Machine-learning estimates, not calculations

Task: estimate the estimated r2SCAN+rVV10 result for I4/mcm Ni2B(110) on I-42m Cu2CdSiTe4(110) (remark: this method failed a lab check: work of separation).
Answer: work of separation 2.21 J/m²

Task: estimate the estimated r2SCAN+rVV10 result for the Tl(0001)/ZnO(10−10) interface (remark: this method failed a lab check: a work of adhesion's change between two substrates).
Answer: work of separation 0.77 J/m²

Task: estimate the estimated r2SCAN+rVV10 result for the CuZn(110)/Y₂O₃(110) interface (remark: this method failed a lab check: a work of adhesion's change between two substrates).
Answer: work of separation 1.07 J/m²

Q: What does estimated r2SCAN+rVV10 give for IrSi(011) (Pnma) grown on Sn(101) (I4₁/amd)?
A: The work of separation is 1.89 J/m².

Q: What does estimated r2SCAN+rVV10 give for Fm-3m Cu(110) on Pnma Sr3SiO(100) (remark: this method failed a lab check: work of separation)?
A: The work of separation is 1.52 J/m².

Task: estimate the estimated r2SCAN+rVV10 result for YIr₂(110) (Fd-3m) grown on ZnSnSb₂(110) (I-42d) (remark: this method failed a lab check: work of separation).
Answer: work of separation 2.72 J/m²

Q: What does estimated r2SCAN+rVV10 give for RuSb₂(010) (Pnnm) grown on RbF(100) (Fm-3m)?
A: The work of separation is 0.23 J/m².

Q: What does estimated r2SCAN+rVV10 give for Pnma Pt2Ge3(100) on 4H SiC(10-10) (remark: this method failed a lab check: work of separation)?
A: The work of separation is 2.91 J/m².